Values estimated by a neural network for real and hypothetical materials (not first-principles results)

At the ML-DFT (r2SCAN) level, tetragonal Ga2Nb2Mg (space group I4/mmm, tetragonal) shows a reflectivity (450 nm) of 50.2 %.